Learned estimates of DFT results for real and hypothetical materials.

We ran ML-r²SCAN+rVV10 on monoclinic Sc2SnO5 (Cc) (remark: without LO-TO splitting) and found that its ω_max(Γ) is 711 cm⁻¹. When monoclinic Cd2Be3Se4S (P21) is calculated with ML-HSE06 hybrid DFT (remark: without LO-TO splitting), the ω_max(Γ) is 572 cm⁻¹. We ran ML-r2SCAN meta-GGA on monoclinic Ga32O47S (C2) (remark: without LO-TO splitting) and found that its ω_max(Γ) is 791 cm⁻¹. We ran ML-r2SCAN meta-GGA on orthorhombic BaSi2O2N2 (Cmc21) (remark: without LO-TO splitting) and found that its ω_max(Γ) is 1064 cm⁻¹. When tetragonal GaCuAgGeSe4 (I-42m) is calculated with ML-r2SCAN meta-GGA (remark: without LO-TO splitting), the ω_max(Γ) is 243 cm⁻¹. When orthorhombic Y3NO7 (Cmcm) is calculated with ML-r2SCAN meta-GGA (remark: without LO-TO splitting), the ω_max(Γ) is 1099 cm⁻¹. When Sr3Be3Si4 (Pmma) is calculated with ML-r2SCAN meta-GGA (remark: without LO-TO splitting), the ω_max(Γ) is 614 cm⁻¹. We ran ML-r²SCAN+rVV10 on orthorhombic BeAl2Se2S2 (Cccm) (remark: without LO-TO splitting) and found that its ω_max(Γ) is 587 cm⁻¹. When orthorhombic KErTi2O6 (Pmn21) is calculated with ML-r²SCAN+rVV10 (remark: without LO-TO splitting), the ω_max(Γ) is 819 cm⁻¹. We ran ML-r2SCAN meta-GGA on rhombohedral ScNb3O6 (R-3c) (remark: without LO-TO splitting) and found that its ω_max(Γ) is 702 cm⁻¹. When tetragonal La2CoN2F2 (I4/mmm) is calculated with ML-r2SCAN meta-GGA (remark: without LO-TO splitting), the ω_max(Γ) is 535 cm⁻¹. When triclinic As5H8LiNO4 (P1) is calculated with ML-r²SCAN+rVV10 (remark: without LO-TO splitting), the ω_max(Γ) is 3565 cm⁻¹. We ran ML-r2SCAN meta-GGA on orthorhombic CdSbO2Br (Amm2) (remark: without LO-TO splitting) and found that its ω_max(Γ) is 597 cm⁻¹. We ran ML-r2SCAN meta-GGA on Li2Ga7 (R3m) (remark: without LO-TO splitting) and found that its ω_max(Γ) is 339 cm⁻¹. We ran ML-r²SCAN+rVV10 on orthorhombic GdF3 (Cmcm) (remark: without LO-TO splitting) and found that its ω_max(Γ) is 467 cm⁻¹. When orthorhombic Y2CuB4O10 (Ima2) is calculated with ML-r2SCAN meta-GGA (remark: without LO-TO splitting), the ω_max(Γ) is 1233 cm⁻¹. We ran ML-r2SCAN meta-GGA on orthorhombic Ga2SiO4 (Ama2) (remark: without LO-TO splitting) and found that its ω_max(Γ) is 1053 cm⁻¹. We ran ML-r2SCAN meta-GGA on trigonal Sr4Ta2O9 (P-3c1) (remark: without LO-TO splitting) and found that its ω_max(Γ) is 766 cm⁻¹. We ran ML-r2SCAN meta-GGA on triclinic TiBeO3 (P-1) (remark: without LO-TO splitting) and found that its ω_max(Γ) is 957 cm⁻¹. We ran ML-r2SCAN meta-GGA on monoclinic K12Ga5Ge7H41 (Pm) (remark: without LO-TO splitting) and found that its ω_max(Γ) is 2184 cm⁻¹. We ran ML-r²SCAN+U on orthorhombic Ca2(HPO3)F2 (Pnma) (remark: without LO-TO splitting) and found that its ω_max(Γ) is 2534 cm⁻¹. We ran ML-r²SCAN+U on YFeSc2O6 (P63/mmc) (remark: without LO-TO splitting) and found that its ω_max(Γ) is 720 cm⁻¹. We ran ML-r2SCAN meta-GGA on monoclinic Pb2P2S6 (P21/c) (remark: without LO-TO splitting) and found that its ω_max(Γ) is 599 cm⁻¹. We ran ML-r²SCAN+U on monoclinic CuWO4 (P2/c) (remark: without LO-TO splitting) and found that its ω_max(Γ) is 900 cm⁻¹. When orthorhombic Sr2AlO2(BO3) (Pmn21) is calculated with ML-r²SCAN+U (remark: without LO-TO splitting), the ω_max(Γ) is 1362 cm⁻¹. When cubic NbC (Fm-3m) is calculated with ML-r2SCAN meta-GGA (remark: without LO-TO splitting), the ω_max(Γ) is 486 cm⁻¹. We ran ML-r2SCAN meta-GGA on AgBTe2 (P21) (remark: without LO-TO splitting) and found that its ω_max(Γ) is 741 cm⁻¹. We ran ML-r²SCAN+U on AlAsO4 (Imma) (remark: without LO-TO splitting) and found that its ω_max(Γ) is 945 cm⁻¹. We ran ML-r²SCAN+U+rVV10 on triclinic Ca3Mn2SbO9 (P-1) (remark: without LO-TO splitting) and found that its ω_max(Γ) is 704 cm⁻¹. When monoclinic In4Al4SbAs7 (P2) is calculated with ML-r²SCAN+rVV10 (remark: without LO-TO splitting), the ω_max(Γ) is 361 cm⁻¹. When BaNi(CO3)F2 (Pbcm) is calculated with ML-r2SCAN meta-GGA (remark: without LO-TO splitting), the ω_max(Γ) is 1540 cm⁻¹. When orthorhombic Sc2Se2S (Pnma) is calculated with ML-r²SCAN+rVV10 (remark: without LO-TO splitting), the ω_max(Γ) is 349 cm⁻¹.